Formula, Symmetry, Case, Method, Remark, Result
Sr2MgAl6O12, P1, (1-10) surface, ML-r2SCAN, -, E_surf 1.41 J/m2
film of Ce(001) on TaN(10−11) (ε-TaN structure), -, -, ML-r2SCAN+rVV10, this method failed a lab check, work of separation 3.24 J/m2
"tetragonal WSi₂(001) on a hexagonal ZnO(0001)B substrate, lattice match 2", -, -, ML-r2SCAN+rVV10, this method failed a lab check, work of separation 3.06 J/m2
monoclinic K₂Sn(SH)₆, No. 14, "(10-1)-oriented surface, from the bulk band edges", ML-r2SCAN, -, ionization potential (IP) 5.57 eV
tetragonal Tl₄Sn₂Bi₃SbS₁₂, No. 141, -, ML-r2SCAN+rVV10, -, mh* 0.69 m_e
trigonal yttrium titanium carbide Y₂TiC₃, No. 164, (10-12)-oriented surface, ML-r2SCAN, -, E_surf 0.97 J/m2
amorphous Ta55Ba28Si13Fe4 oxide, -, -, ML-r2SCAN+rVV10, a learned potential made the glass, elastic modulus 65 GPa
Mg2Ta2O7, C2/m, "(010) surface, from the bulk band edges", ML-HSE06, -, ionization potential (IP) 8.16 eV
triclinic GeSb₂Se₆, No. 2, -, ML-r2SCAN, -, electron effective mass m* 0.53 m_e
cubic GaTa₄Te₄S₄, No. 216, -, ML-r2SCAN, -, ΔHf -0.82 eV per atom
monoclinic Ni₄Co₃ intermetallic, No. 12, -, ML-r2SCAN, -, free-carrier plasma frequency 6.52 eV
triclinic zinc fluorozirconate, No. 2, -, ML-r2SCAN+rVV10, without LO-TO splitting, ω_max(Γ) 640 1/cm